Surrogate-model predictions for real and hypothetical materials:

crystal & space group & system & theory & remark & result \\
\hline
Hf8ScNbN11 & Cmc21 & - & ML-r2SCAN meta-GGA & - & estimated band gap 0.0 eV \\
X1-YSO & - & gold replacing silicon & ML-r2SCAN with HSE06 band edges & further charges may be stable & transition level above valence band (0/-1) 2.4 eV \\
amorphous La63Co37 oxynitride with 47% N & - & - & ML-r2SCAN with HSE06's shift & a learned potential made the glass; this method failed a lab check & estimated Tauc gap 2.9 eV \\
Fe (110) in contact with HfSi (111) & - & - & ML-r2SCAN+rVV10 & this method failed a lab check & work of separation 3.8 J/m² \\
Al2GeSiTe6 & P31m & Si vacancy, in the growth that favours it most & ML-r2SCAN with HSE06 band edges & further charges may be stable & formation energy with Fermi level in mid gap 0.5 eV \\
amorphous SiO2/HfO2 with a mixed-oxide dipole layer (75% Ag, 25% In) & - & - & ML-r2SCAN meta-GGA & a learned potential made the glass; this method failed a lab check; the HfO2 is largely crystalline & threshold shift -0.81 V \\
BiMoF6 & R-3 & - & ML-r2SCAN+U & - & mean electron mass 1.0 m_e \\
amorphous Sn12Te24Se64 (at.%) & - & - & ML-r2SCAN with HSE06's shift & a learned potential made the glass; this method failed a lab check & estimated Tauc gap 1.0 eV \\
Mg2Cd3OS4 & I-4m2 & Y on Cd's site & an ML model of the study of a defect (r2SCAN+rVV10, against HSE06's band edges, with one trapped carrier's self-interaction removed) & further charges may be stable & defect's formation energy in mid-gap, under the growth that favours it 0.7 eV \\
BaAgTe2S4 & I-42m & (211)-oriented surface & ML-r2SCAN+rVV10 & - & surface energy 0.4 J/m2 \\
Ta5Si3 in contact with ZnO (0001) & - & - & ML-r2SCAN meta-GGA & - & interface energy 0.3 J/m² \\
N16H22O10Sn2 & P-1 & - & ML-HSE06 hybrid DFT & - & estimated band gap 4.2 eV \\